Predictions of a model fitted to DFT for materials that may not exist (not first-principles results):

ML-r2SCAN meta-GGA gives BiScSn6O16 (space group C2/m) an effective mass (holes) of 1.85 mₑ.

ML-r²SCAN+rVV10 predicts that triclinic C3H11N6O3PS2 (space group #2) has an effective mass (holes) of 8.4 mₑ.

ML-r²SCAN+rVV10 gives CsC3N3S3 (space group C2/c) an effective mass (holes) of 6.3 mₑ.

ML-r²SCAN+rVV10 predicts that monoclinic As1 Cs5 P4 Se12 (space group #12) has an effective mass (holes) of 2.80 mₑ.